Surrogate-model predictions for possibly hypothetical materials.

| crystal | space group | case | functional | remark | result |
|---|---|---|---|---|---|
| rhombohedral LaAlO3(10-14) covered by α-Pt2Si(112) | - | - | ML-r²SCAN+rVV10 with HSE06 band edges | this method failed a lab check | n-type SBH 1.75 eV |
| orthorhombic MgCrB4 | Pbam | neutral Mg vacancy, Mg-rich limit | ML-r²SCAN | - | E_form 2.71 eV |
| Mg2Pd4InAl | R-3m | (11-20) surface | ML-r²SCAN | - | electron work function 4.37 eV |
| Ti(0001) bonded to Pb-terminated PbTiO3(100) | - | - | ML-r²SCAN+rVV10 | this method failed a lab check | ideal work of separation 1.98 J/m² |
| monoclinic Hf3GeO8 | P2 | at a temperature of 300 K | ML-r²SCAN | - | phonon thermal conductivity of the isotopically pure crystal 5.8 W/m·K |
| monoclinic Ba2SrRh6N12O42(010) surface | Cm | from the bulk band edges | ML-r²SCAN | - | ionization potential (IP) 6.75 eV |
| Ag2NbO2(AsO4) | C2/c | - | ML-r²SCAN | - | hole eff. mass 7.8 m_e |
| rhombohedral Nb9In4C6(02-21) surface | R-3m | - | ML-r²SCAN | - | electron work function 3.86 eV |
| Pt(100) contact to ML GaS | - | - | ML-r²SCAN+rVV10 | - | rigid work of separation 1.28 J/m² |
| Si0.93Zr0.07Ox glass | - | - | ML-r²SCAN+rVV10 | a learned potential made the glass | formation energy E_f -3.01 eV per atom |
| hexagonal BaLaAl30V3Sb2Pd2 | P63/mmc | - | ML-r²SCAN | - | free-carrier plasma frequency 2.70 eV |
| hexagonal Lu3ZnAl3Si2 | P-62m | - | ML-r²SCAN | - | free-carrier plasma frequency 3.48 eV |
| monoclinic RhGa5 | Cm | - | ML-r²SCAN+rVV10 | - | free-carrier plasma frequency 4.62 eV |
| VPd3–ZnO(0001) interface | - | - | ML-r²SCAN with HSE06 band edges | this method failed a lab check | n-type SBH -0.58 eV |
| V2W2O11 | C222 | neutral O vacancy, O-rich | ML-r²SCAN | - | E_form 1.71 eV |
| trigonal Mg18In2Ga6Sn5 | P-3m1 | - | ML-r²SCAN | - | free-carrier plasma frequency 4.23 eV |
| cubic VN(100) deposited on fergusonite NdNbO4(110) | - | - | ML-r²SCAN+rVV10 | this method failed a lab check | ideal work of separation 0.94 J/m² |
| SrAg6Sn2 | P4/mmm | neutral Sn vacancy, Sn-rich | ML-r²SCAN+rVV10 | - | E_form 1.40 eV |
| junction between InxGa1−xAs (x = 0.375) and In0.1875Al0.75Ga0.0625P grown on Ge(110) | - | - | ML-HSE06+SOC | this method failed a lab check | valence band step from In0.1875Al0.75Ga0.0625P to In0.375Ga0.625As 1.02 eV |
| monoclinic Mg2ScTaO6(110) surface | P21/c | - | ML-r²SCAN | - | CO adsorption energy (r2SCAN) -0.65 eV |
| triclinic SrP6N12H4 | P-1 | temperature: 300 | ML-r²SCAN | - | isotopically pure average lattice thermal conductivity at 300 K (r2SCAN, BTE) 8.6 W/m·K |
| cubic Cs4GeSe4 | P-43n | at a temperature of 300 K | ML-r²SCAN+rVV10 | - | phonon thermal conductivity of the isotopically pure crystal 0.35 W/m·K |
| R-3m Sb2Te3(0001) on P63mc MgTe(10-10) | - | - | ML-r²SCAN+rVV10 | this method failed a lab check | ideal work of separation 0.23 J/m² |
| Im-3m Mo(100) on Pnma Sb2S3(100) | - | - | ML-r²SCAN+rVV10 with HSE06 band edges | this method failed a lab check | n-type SBH 0.86 eV |